Estimated by a model fitted to DFT

Calculations on a Ga substitutional on P adjacent to a Ta substitutional on In (GaP–TaIn) in cubic InP (F4̄3m, #216) with ML-predicted HSE06 hybrid DFT (remark: shallow levels aren't counted) yield a transition level below conduction band (+1/0) of 0.84 eV.

With ML-predicted HSE06 hybrid DFT, we obtain for a Fe substitutional on Al adjacent to a Ti substitutional on Al (FeAl–TiAl) in corundum (Al₂O₃) (remark: shallow levels aren't counted) a transition level below conduction band (+1/0) of 4.56 eV.

With estimated HSE06 hybrid DFT, we obtain for B on Zn's site next to interstitial N in cubic ZnSe (remark: shallow levels aren't counted) a transition level below conduction band (+2/+1) of 2.31 eV.

With surrogate HSE06 hybrid DFT, we obtain for the N vacancy adjacent to a Ga self-interstitial (V_N–Gaᵢ) in wurtzite GaN (remark: shallow levels aren't counted) a transition level below conduction band (+4/+3) of 2.33 eV.

With estimated HSE06 hybrid DFT, we obtain for Si on Hf's site next to interstitial Na in monoclinic HfO2 (P21/c) (remark: shallow levels aren't counted) a transition level below conduction band (+1/0) of 1.18 eV.

Calculations on a Fe substitutional on Ga adjacent to a Mo substitutional on Ga (FeGa–MoGa) in β-Ga₂O₃ with ML-predicted HSE06 hybrid DFT (remark: shallow levels aren't counted) yield a transition level below conduction band (+1/0) of 1.13 eV.

With ML-HSE06 hybrid DFT, we obtain for an As substitutional on O adjacent to a Sc substitutional on Zn (AsO–ScZn) in zincite (ZnO) (remark: shallow levels aren't counted) a transition level below conduction band (+1/0) of 1.51 eV.

With ML-predicted HSE06 hybrid DFT, we obtain for Fe on In's site next to interstitial F in InGaZnO4 (P2/m) (an ordered alloy) (remark: shallow levels aren't counted) a transition level below conduction band (0/-1) of 1.78 eV.

With surrogate HSE06 hybrid DFT, we obtain for a Ti substitutional on Ga adjacent to an interstitial Cu atom (Ti_Ga–Cuᵢ) in zinc blende GaAs (F4̄3m, #216) (remark: shallow levels aren't counted) a transition level below conduction band (+2/+1) of 1.03 eV.

With estimated HSE06 hybrid DFT, we obtain for a Zr substitutional on Si adjacent to an interstitial vanadium atom in alpha-quartz SiO₂ (P3₂21, #154) (remark: shallow levels aren't counted) a transition level below conduction band (+2/+1) of 4.7 eV.